Values estimated by a neural network (not simulated directly):

ML-r²SCAN+rVV10 run on interface between TiAl(101) and MoO2(100) (remark: this method failed a lab check) finished: work of separation = 2.78 J/m²